Machine-learning estimates for possibly hypothetical materials.

Crystal, Symmetry, Case, Method, E_form [eV]
AgScO2, "R-3m, no. 166", "V_O (q = 0), O-rich", ML-DFT-r2SCAN, 4.73
TaCrCo6, "Fm-3m, no. 225", "V_Ta (q = 0), Ta-rich", ML-DFT-r2SCAN, 3.06
Ta2Pd3Se8, "Pbam, no. 55", "V_Se (q = 0), Se-rich", ML-DFT-r2SCAN, 2.16
Ho3Zn2Ge3, "Cmcm, no. 63", "V_Zn (q = 0), Zn-rich", ML-DFT-r2SCAN, 0.72
Sc3ZrC2N2, P4/mmm, "neutral N vacancy, N-rich", ML-DFT-r2SCAN, 3.19
Mg4Sc6InPd3, "P4/mmm, no. 123", "V_Mg (q = 0), Mg-rich", ML-DFT-r2SCAN, 1.04
TeS, P1, "neutral S vacancy, S-rich", ML-r2SCAN+rVV10, 0.68
Ga7AsB8, "F-43m, no. 216", "V_Ga (q = 0), Ga-rich", ML-r2SCAN+rVV10, 0.66